These calculated values have been blurred a little, so none is exact

{"formula": "GeO2", "sg": "P42/mnm", "case": "diffusing Ni interstitials, q = +2, rutile, unpaired electrons: 2", "xc": "approximate r2SCAN", "remark": "By the program's test, r2SCAN's top is a crossing of two electronic states, and not a smooth saddle", "kinetic barrier to long-range diffusion (along [0 0 1]) [eV]": 1.3}